| compound | space group | system | method | remark | ionization potential [eV] |
|---|---|---|---|---|---|
| HoBi₂O₄I(001) slab | P4/mmm, no. 123 | from the bulk band edges | ML-HSE06 | 4f levels left out | 7.08 |